Output of a DFT surrogate for known or invented materials (not first-principles results).

1. YAlO3(100)/Bi(0001) interface: ML-r²SCAN+rVV10 (remark: this method failed a lab check) W_sep 0.42 J m-2
2. HfSi2(111)/NiAl(110) interface: ML-r²SCAN+rVV10 (remark: this method failed a lab check) W_sep 2.51 J m-2
3. W(110) on MoB(112) (α-MoB structure): ML-r²SCAN+rVV10 (remark: this method failed a lab check) W_sep 5.29 J m-2
4. IrSi(010)/Ag(111) interface: ML-r²SCAN+rVV10 (remark: this method failed a lab check) W_sep 2.54 J m-2
5. IrO2(100)/Ga(010) interface: ML-r²SCAN+rVV10 (remark: this method failed a lab check) W_sep 3.03 J m-2
6. Zn(0001) on CdF2(111) (fluorite structure): ML-r²SCAN+rVV10 (remark: this method failed a lab check) W_sep 0.52 J m-2
7. W(110) on SnO2(110) (rutile structure): ML-r²SCAN+rVV10 (remark: this method failed a lab check) W_sep 2.58 J m-2
8. LaPO4(001)/Zn(0001) interface: ML-r²SCAN+rVV10 (remark: this method failed a lab check) W_sep 0.48 J m-2